Cs2SnTe3 [Cmce] by ML-r2SCAN+rVV10 → hole mass 1.45 m_e
Br1 H12 N1 O5 S17 [P-1] by ML-r2SCAN+rVV10 → hole mass 10.2 m_e
C₉H₁₈N₂O₃S [P-1] by ML-r2SCAN+rVV10 → hole mass 12.1 m_e
K3 O8 P2 Sc1 [P-3] by ML-r2SCAN → hole mass 8.4 m_e
La3 Li3 N19 Nb9 [P-1] by ML-r2SCAN → hole mass 1.75 m_e
Ca2MoSF12 [Imm2] by ML-r2SCAN → hole mass 22.0 m_e
Cs1 K1 S3 Zr1 [C2/c] by ML-r2SCAN+rVV10 → hole mass 1.33 m_e
C8H7BrO2Ru [P-1] by ML-r2SCAN+rVV10 → hole mass 15.4 m_e
Ga1 Mo4 O10 Sr2 Tl1 [P-3m1] by ML-r2SCAN → hole mass 2.24 m_e
K2CuBr4·2H2O [P42/mnm] by ML-r2SCAN → hole mass 2.48 m_e
Ca3 P1 Sb1 [Pmmn] by ML-r2SCAN+rVV10 → hole mass 0.53 m_e
Rb2Na3ScO4 [Pnnm] by ML-r2SCAN → hole mass 8.4 m_e
Br2 Ca7 Cl16 Li2 Pb2 S1 [Cmcm] by ML-r2SCAN+rVV10 → hole mass 3.7 m_e
C₆H₂CaO₄S [Pbcm] by ML-r2SCAN → hole mass 3.5 m_e
Bi1 Ca1 Cl6 Fr1 [P312] by ML-r2SCAN+rVV10 → hole mass 13.9 m_e
Li₂NiV₂O₄F₆·2H₂O [P2₁/c] by ML-r2SCAN+U → hole mass 6.7 m_e
C₆H₇PO₃Zn [Pca2₁] by ML-r2SCAN+rVV10 → hole mass 5.2 m_e
Fe2As2O5 [P-1] by ML-r2SCAN+U → hole mass 18.3 m_e
Sr3Al2Au4O6 [C2/m] by ML-r2SCAN → hole mass 0.61 m_e
Bi2 F9 Rb3 [P321] by ML-r2SCAN → hole mass 1.68 m_e
Cd3AsCl3 [Pnma] by ML-r2SCAN+rVV10 → hole mass 1.24 m_e
Al2 Ba6 O9 [I4/m] by ML-r2SCAN+rVV10 → hole mass 4.1 m_e
Sr2P2Se6 [P21/c] by ML-r2SCAN+rVV10 → hole mass 1.87 m_e
C16H14Ti2O [P21/m] by ML-r2SCAN+rVV10 → hole mass 8.3 m_e